ML-r2SCAN predicts that orthorhombic RbP$_{4}$N$_{7}$ [#62] has an index of refraction (n) of 1.98. ML-HSE06 predicts that Sr3HfTl2As6O21 [P3] has an index of refraction (n) of 1.75. ML-HSE06 gives AgInSeS [R3m] an index of refraction (n) of 2.76. ML-r²SCAN and HSE06 predicts that orthorhombic WCrSc$_{2}$O$_{8}$ [#65] has an index of refraction (n) of 2.35.